Estimates, from a fitted model

ML-estimated volume per atom [Å³ per atom]
BaMg0.2Ta0.376Nb0.024Ti0.4O3 is 13.50
Zn7Cu4As7 (Cmcm) is 17.69
CoTiIr3O8 is 10.73
EuSmCsTe3 is 40.0
AgCu4P3O12 is 11.27
Cu2.47Zn0.53SbS4 is 19.94
Bi3HoTeO5 is 17.93
NaEuAs2H4CO7 (P21/c) is 12.18